Properties predicted by machine learning (not first-principles results)

bilayer MnPS / ML-r2SCAN+rVV10 (remark: this method failed a lab check) / W_sep: 0.438 J m⁻²
bilayer Ni(OH)2 / ML-r2SCAN+rVV10 (remark: this method failed a lab check) / W_sep: 0.643 J m⁻²
bilayer TiNBr / ML-r2SCAN+rVV10 (remark: this method failed a lab check) / W_sep: 0.245 J m⁻²
bilayer TaTe2 / ML-r2SCAN+rVV10 (remark: this method failed a lab check) / W_sep: 0.413 J m⁻²